Formula; Symmetry; Theory; Result
Ag2CaSiSe3S; Pm, No. 6; ML-r²SCAN+rVV10 and r²SCAN; electron effective mass including polaronic renormalisation 0.288 mₑ
InZn4Au3Ba2; P-4m2, No. 115; ML-r²SCAN; imaginary part of the dielectric constant due to interband transitions at 5 eV 5.25
Sn12CuLa4; Im-3m, No. 229; ML-r²SCAN; optical reflectivity R at 650 nm 69.2 %
CuScCa; P4/nmm, No. 129; ML-r²SCAN; 33 component of the elastic stiffness tensor in Voigt notation 58 GPa
TaRb3Se4; Pnma, No. 62; ML-r²SCAN+rVV10 shifted to the HSE06 gap; predicted excess of the optical onset over the energy gap 0.094 eV
La3TiP5; P63/mcm; ML-r²SCAN; imaginary part of the dielectric constant due to interband transitions at 2 eV 15.6
NiMgSi2; Cmcm, No. 63; ML-r²SCAN; imaginary part of the dielectric constant due to interband transitions at 0.5 eV 31.0
Ca13Ir2; C2/m; ML-r²SCAN; 11 component of the elastic stiffness tensor in Voigt notation 38 GPa
GaScZn3O6; R3m, No. 160; ML-r²SCAN; vibrational Helmholtz energy A_vib at 200 K 53.9 meV/atom
In0.375Ga0.625As0.375Sb0.625/In0.5Al0.5As on InAs(110); -; ML-HSE06 + spin-orbit coupling; predicted band gap E_g of In0.375Ga0.625As0.375Sb0.625 0.271 eV
Ni4RhGa5; Fddd; ML-r²SCAN; reflectance dip wavelength 548 nm
calcium tellurate; I41/a, No. 88; ML-r²SCAN; Δn 0.041